crystal & symmetry & theory & result \\
\hline
Cu2 O4 Sb2 Se2 Y1 & I4/mmm & ML-r²SCAN+rVV10 & hydrostatic bulk modulus 71 GPa \\
La$_{6}$Co$_{13}$Bi intermetallic & I4/mcm & ML-r2SCAN & interband ε2 (3 eV) 15 \\